Estimated by a model fitted to DFT

Q: What does surrogate r2SCAN give for titanium hopping between interstitial positions in bixbyite In₂O₃ (triply positive)?
A: The migration barrier is 1.45 eV.

Q: What does ML-predicted HSE06 give for a defect pair of lanthanum replacing zirconium and silicon replacing oxygen (LaZr–SiO) in monoclinic ZrO₂?
A: The pair binding energy (energy cost of separating the pair) for (La_Zr–Si_O)••• from La_Zr′ + Si_O•••• is 1.42 eV.

Task: estimate the ML-predicted HSE06 result for cadmium hopping between interstitial positions in diamond-cubic C (net charge 0).
Answer: migration barrier 4.08 eV

Task: estimate the estimated HSE06 result for N on Ga's site next to interstitial Mn in wurtzite GaN (P63mc).
Answer: pair binding energy (energy cost of separating the pair) for n-type limit, EF = Ec 2.97 eV